Estimates for ideal, clean interfaces

## Pnnm OsP2(101) on Amm2 BaTiO3(010)
ML-predicted r²SCAN+rVV10 results
work of separation per unit area: 1.2 J/m^2

## C15 ScNi2(111)/cubic RuAl(111) junction
ML-predicted r²SCAN+rVV10 results
work of separation per unit area: 4.46 J/m^2

## α-V3S(110)/orthorhombic Ba2ZnAs2(010) junction
ML-predicted r²SCAN+rVV10 results
remark: this method failed a lab check: work of separation
work of separation per unit area: 1 J/m^2

## Zn(0001) bonded to HfN(001) (rock salt structure)
ML-predicted r²SCAN+rVV10 results
remark: this method has passed no lab check, and failed one on pairs that react
interface separation energy: 1.9 J/m^2